Estimated by a model fitted to DFT

I41md NbAs(001) on Pm-3m LaPd3(110) by surrogate r²SCAN+rVV10 => work of separation 3.47 J/m²
In (101) coating on Na2O (110) by surrogate r²SCAN+rVV10 (remark: this method failed a lab check: a work of adhesion's change between two substrates) => work of separation 1 J/m²